Approximate values: calculated results with some random noise added.

Checked the approximate DFT (r2SCAN) 3D migration barrier for Br migration by the interstitial mechanism in BAs (F-43m, zinc-blende, charge +1) and got 1.2 eV.
When Ag3PS4 (010)/RbN3 (100) is treated with approximate r²SCAN+rVV10 with HSE06 band edges, the ΔE_c (Ag3PS4 relative to RbN3) is -1.76 eV.
Checked the approximate r²SCAN+rVV10 unrelaxed work of separation W_sep for the RhTe2/1L HfS2 junction and got 0.3 J m-2.
For reference, the approximate r²SCAN+rVV10 with HSE06 band edges ΔE_v (CaAgAs relative to BaNiF6) for CaAgAs (0001)/BaNiF6 (11-20) is about 3.37 eV.
The activation energy of diffusion that approximate DFT (r2SCAN) assigns to Co migration by the vacancy mechanism in Au (Fm-3m, fcc, on Au's site, paired with a vacancy of Au) is about 1.24 eV.
Result for substitutional Pb on Ge or Si sites at the Si/Si0.75Ge0.25(001) heterointerface (0.83×10¹⁴/cm²) (remark: the alloy is an ordered stand-in), approximate DFT (r2SCAN) level, segregation energy E_seg from the Si0.75Ge0.25 interior: -0.09 eV.
Next is the Ca_{La}-Sr_{La} complex in rhombohedral LaAlO3, where approximate hybrid DFT (HSE06) puts the (-/2-) defect level below the bottom of the conduction band at 4.94 eV.
At the approximate r²SCAN+rVV10 with HSE06 band edges level, the ΔE_v (Zn3Mo2O9 relative to RuAl2) for Zn3Mo2O9 (001)/RuAl2 (001) is -2.95 eV.
This section concerns Sn in place of Al or Ga at the interface of Al0.25Ga0.75N on GaN(0001) (2.85×10¹⁴ per cm²), whose partition energy E_part (in Al0.25Ga0.75N − in GaN) in approximate DFT (r2SCAN) is 0.16 eV.
We report the approximate DFT (r2SCAN) upper bound on the 3D migration barrier for interstitial hydrogen (H_{i}) diffusion in wurtzite AlN (P63mc, -1 charge state) as 2.6 eV.
The approximate hybrid DFT (HSE06) number for the (0/2-) defect level below the bottom of the conduction band of Be on Al's site next to interstitial H in wurtzite AlN (P63mc) is about 1.25 eV.
Here the pair binding energy (energy released on pairing) for neutral pair from neutral constituents for the Al_{In}-Hf_{In} complex in bixbyite In2O3 (Ia-3) is given by approximate hybrid DFT (HSE06) as 0.0 eV.
Checked the approximate DFT (r2SCAN) 3D migration barrier for vanadium migration by the interstitial mechanism in CaF2 (Fm-3m, fluorite-type, charge +3, unpaired electrons: 2) (remark: r2SCAN's barrier changed by -0.44 eV from the smaller supercell to the larger, so it may not be converged in the cell's size) and got 2.18 eV.
We report the approximate DFT (r2SCAN) activation energy of diffusion for diffusion of silver-site rhenium via silver vacancies in fcc Ag (Fm-3m) (remark: The lowest form has the vacancy as far from the guest as the definition allows, so they may repel, and be kept together only by the definition) as 1.96 eV.
